Surrogate-model predictions

As on B's site next to In on B's site in h-BN (space group P63/mmc) was studied in ML-estimated hybrid DFT (HSE06), where its binding energy of the complex (As_B•• + In_B× → (As_B–In_B)••, > 0 is attractive) equals 0.22 eV.